Machine-learning estimates, not calculations

With ML-estimated r2SCAN+rVV10, we obtain for a η′-Cu₆Sn₅ (001)/orthorhombic Sc₂S₃ (001) stack (remark: this method failed a lab check: work of separation) a work of interfacial separation of 0.85 J m-2.
With ML-estimated r2SCAN+rVV10, we obtain for Fd-3m LiGa(110) on Im-3m Na(100) a work of interfacial separation of 0.81 J m-2.
Calculations on P63mc AlN(0001)A on R-3 La4Ti3O12(0001) with ML-estimated r2SCAN+rVV10 yield a work of interfacial separation of 2.05 J m-2.
Calculations on P6322 Ni3N(11-21) on P63mc GaN(10-10) with ML-estimated r2SCAN+rVV10 (remark: this method failed a lab check: work of separation) yield a work of interfacial separation of 2.24 J m-2.
Calculations on a rock-salt TbTe (100)/hexagonal SrCuAs (0001) stack with ML-estimated r2SCAN+rVV10 (remark: this method failed a lab check: work of separation) yield a work of interfacial separation of 0.64 J m-2.
With ML-estimated r2SCAN+rVV10, we obtain for P-3m1 Sc2C(01-11) on P4/nmm TaMoN(001) a work of interfacial separation of 2.59 J m-2.
With ML-estimated r2SCAN+rVV10, we obtain for C2/c GdNbO4(110) on Pm-3m CsHgF3(110) a work of interfacial separation of 1.05 J m-2.
With ML-estimated r2SCAN+rVV10, we obtain for a cubic SrMg (100)/rock-salt LiI (100) stack (remark: this method failed a lab check: work of separation) a work of interfacial separation of 0.46 J m-2.
With ML-estimated r2SCAN+rVV10, we obtain for a cubic YMg (110)/cubic ZrIr₃ (100) stack a work of interfacial separation of 4.5 J m-2.
Calculations on a hexagonal Hf (101̄0)/cubic CoAl (100) stack with ML-estimated r2SCAN+rVV10 yield a work of interfacial separation of 5.66 J m-2.
With ML-estimated r2SCAN+rVV10, we obtain for Pnma LaFeO3(100) on Pm-3m Na3OCl(110) a work of interfacial separation of 0.87 J m-2.
With ML-estimated r2SCAN+rVV10, we obtain for a hexagonal TaS₂ (0001)/hexagonal Zr (0001) stack a work of interfacial separation of 4.31 J m-2.
Calculations on Pb (001) in contact with ZrC (110) with ML-estimated r2SCAN+rVV10 (remark: this method has passed no lab check, and failed one on pairs that react) yield a work of separation (WoS) of 2.13 J m-2.
With ML-estimated r2SCAN+rVV10, we obtain for a monoclinic TaON (100)/scheelite-type CaZnF₄ (001) stack a work of interfacial separation of 2.16 J m-2.
With ML-estimated r2SCAN+rVV10, we obtain for I4/mcm KInTe2(100) on R-3m Sb2Te3(0001) a work of interfacial separation of 0.24 J m-2.
Calculations on Ama2 Sr2SnS4(100) on R-3m GeSb2Te4(0001) with ML-estimated r2SCAN+rVV10 yield a work of interfacial separation of 0.27 J m-2.
With ML-estimated r2SCAN+rVV10, we obtain for Sc (0001) in contact with CaMoO₄ (001) (remark: this method failed a lab check: a work of adhesion's change between two substrates) a work of separation (WoS) of 3.3 J m-2.
Calculations on a cubic ThN (100)/cubic CaS (100) stack with ML-estimated r2SCAN+rVV10 (remark: this method failed a lab check: work of separation) yield a work of interfacial separation of 0.76 J m-2.
With ML-estimated r2SCAN+rVV10, we obtain for P6422 TaSi2(10-10) on Cmc21 WP2(010) a work of interfacial separation of 2.92 J m-2.
With ML-estimated r2SCAN+rVV10, we obtain for Sr (001) in contact with CoO-terminated PtCoO₂ (011̄1) (remark: this method has passed no lab check, and failed one on pairs that react) a work of separation (WoS) of 2.49 J m-2.
With ML-estimated r2SCAN+rVV10, we obtain for a hexagonal Pt₂Ge (101̄1)/rhombohedral Ni₃C (101̄4) stack a work of interfacial separation of 3.95 J m-2.
With ML-estimated r2SCAN+rVV10, we obtain for a tetragonal NbTe₄ (111)/hexagonal Ti₂AlC (0001) stack a work of interfacial separation of 3.07 J m-2.
With ML-estimated r2SCAN+rVV10, we obtain for a monoclinic TaAs₂ (201̄)/tetragonal Sr₄As₂O (001) stack (remark: this method failed a lab check: work of separation) a work of interfacial separation of 0.97 J m-2.
With ML-estimated r2SCAN+rVV10, we obtain for P6/mmm LaCu2(10-11) on P63/mmc Nb4AlC3(0001) a work of interfacial separation of 3.04 J m-2.
Calculations on a hexagonal AlB₂ (101̄2)/tetragonal Ga₂Te₅ (121) stack with ML-estimated r2SCAN+rVV10 (remark: this method failed a lab check: work of separation) yield a work of interfacial separation of 1.06 J m-2.
With ML-estimated r2SCAN+rVV10, we obtain for Zn (0001) in contact with La-terminated La₂SiO₅ (010) (remark: this method failed a lab check: a work of adhesion's change between two substrates) a work of separation (WoS) of 0.78 J m-2.
With ML-estimated r2SCAN+rVV10, we obtain for a rhombohedral SnSb₂Te₄ (0001)/hexagonal CdSe (0001)B stack a work of interfacial separation of 0.35 J m-2.
Calculations on a cubic YB₆ (110)/hexagonal Pt₂Si₃ (101̄0) stack with ML-estimated r2SCAN+rVV10 yield a work of interfacial separation of 2.24 J m-2.
Calculations on a trigonal BaMg₂Sb₂ (101̄1)/cubic KBr (100) stack with ML-estimated r2SCAN+rVV10 yield a work of interfacial separation of 0.42 J m-2.
With ML-estimated r2SCAN+rVV10, we obtain for a monoclinic NbAs₂ (001)/monoclinic Te₂O₅ (001) stack (remark: this method failed a lab check: work of separation) a work of interfacial separation of 1.96 J m-2.
With ML-estimated r2SCAN+rVV10, we obtain for a C40 TaGe₂ (0001)/rhombohedral GeSb₂Te₄ (0001) stack (remark: this method failed a lab check: work of separation) a work of interfacial separation of 1.05 J m-2.
With ML-estimated r2SCAN+rVV10, we obtain for a hexagonal NbN (101̄0)/hexagonal Tm (101̄0) stack a work of interfacial separation of 3.54 J m-2.